Surrogate-model predictions

| formula | space group | case | functional | result |
|---|---|---|---|---|
| Si3N4 | P63/m | mobile interstitial Te in charge state +2, β-phase | estimated HSE06 | migration barrier 0.22 eV |
| BAs | F-43m | La on the B site paired with a B vacancy in the -3 charge state, zinc-blende | surrogate r2SCAN | migration energy 3.74 eV |
| fcc Ir | - | Nb_Ir–V_Ir complex | estimated r2SCAN | migration barrier 2.48 eV |
| ZrO2 | - | Mo interstitial carrying total charge +3, monoclinic | estimated r2SCAN | energy barrier for diffusion (excluding formation) 2.48 eV |
| wurtzite GaN | - | vacancy-assisted W on Ga sites (with V_Ga) in charge state 0 | ML-r2SCAN | migration energy 2.92 eV |
| HfSiO4 | I41/amd | interstitial molybdenum diffusion, zircon-type, charge +1 | surrogate HSE06 | long-range migration barrier 0.83 eV |
| La2O3 | - | +1 state of Pt atom at an interstitial site, hexagonal | estimated r2SCAN | long-range migration barrier 1.16 eV |
| SnO2 | - | +1 state of the interstitial Sb atom, rutile | ML-predicted r2SCAN | diffusion barrier 0.78 eV |
| SiC | P63mc | Zn_Si bound to a nearest-neighbour Si vacancy carrying total charge 0, 4H | ML-predicted HSE06 | diffusion barrier 5.38 eV |
| CaF2 | Fm-3m | Br migration by the interstitial mechanism, fluorite-type, charge -1 | ML-r2SCAN | hopping barrier for long-range diffusion 0.86 eV |
| cuprite Cu2O | - | interstitially diffusing Ti in the +2 charge state | estimated HSE06 | activation energy for migration 0.66 eV |
| HfO2 | Pca21 | Sc migration by the interstitial mechanism, polar orthorhombic, charge +3 | surrogate r2SCAN | energy barrier for diffusion (excluding formation) 2.56 eV |
| Al2O3 | - | Ba_int(+2), corundum | surrogate r2SCAN | migration energy 3.37 eV |
| AlN | - | P_Al with a neighbouring V_Al, q = -3, wurtzite | ML-r2SCAN | activation energy for migration 3.07 eV |
| rock-salt MgO | - | mobile interstitial Ag, q = +2 | ML-predicted r2SCAN | migration barrier 0.92 eV |
| silicon | - | diffusing Sb interstitials in charge state -1 | ML-predicted r2SCAN | energy barrier for diffusion (excluding formation) 0.91 eV |
| GaP | F-43m | W on interstitial sites with charge 0, zinc-blende | ML-predicted r2SCAN | migration barrier 1.38 eV |
| BeO | P63mc | interstitial Fe in the +3 charge state, wurtzite | ML-r2SCAN | rate-limiting migration barrier 1.6 eV |
| Ge | Fd-3m | W_Ge–V_Ge pair, q = -1, diamond-cubic | surrogate r2SCAN | hopping barrier for long-range diffusion 1.6 eV |
| orthorhombic YF3 | - | +2 state of Be_int | ML-r2SCAN | migration barrier 0.97 eV |
| zinc-blende GaSb | - | interstitial Ge atom carrying total charge 0 | ML-estimated r2SCAN | migration enthalpy 0.56 eV |
| ZnS | - | interstitially diffusing Ru in the 0 charge state, zinc-blende | estimated r2SCAN | migration enthalpy 0.97 eV |
| Y2O3 | - | vacancy-assisted Te on O sites (with V_O) carrying total charge +2, bixbyite | estimated r2SCAN | kinetic barrier to long-range diffusion 2.21 eV |
| TiO2 | I41/amd | arsenic hopping via vacancies, anatase, on O's site, paired with a vacancy of O, charge -1 | ML-estimated HSE06 | migration barrier 2.98 eV |